# Output of a DFT surrogate for materials that may not exist

1. PdBa2P3 in P21/c: ML-DFT-r2SCAN plasma frequency 1.75 eV
2. ScFeCoSi2 in I-4m2: ML-DFT-r2SCAN plasma frequency 4.27 eV
3. In7AgSr2 in P-4m2: ML-DFT-r2SCAN plasma frequency 4.20 eV
4. Ta2Zn12Mg5 in P3m1: ML-DFT-r2SCAN plasma frequency 3.24 eV
5. AlAg6Mg2 in P42/mnm: ML-DFT-r2SCAN plasma frequency 6.68 eV
6. Hf9Sc2Cr2Si5 in F-43m: ML-DFT-r2SCAN plasma frequency 1.38 eV
7. Pt6NiCaSr2 in C2/m: ML-r²SCAN+rVV10 plasma frequency 2.77 eV
8. Cu5RhMg6 in Cmmm: ML-DFT-r2SCAN plasma frequency 6.52 eV
9. Ir2Bi3Mg12S in C2/c: ML-DFT-r2SCAN plasma frequency 2.35 eV
10. ThCo2 in Fd-3m: ML-DFT-r2SCAN plasma frequency 3.40 eV
11. GaNi2Zr2 in P4/mbm: ML-DFT-r2SCAN plasma frequency 3.82 eV
12. La2ScRh4P3 in P-4m2: ML-DFT-r2SCAN plasma frequency 2.45 eV